RT ML-estimated E_g^dir of Cs₂AgBiBr₁.₇₉I₄.₂₁: 2.24 eV
Chapter 3 focuses on Ti3N4, with an ML-estimated lowest direct gap of 1.2 eV.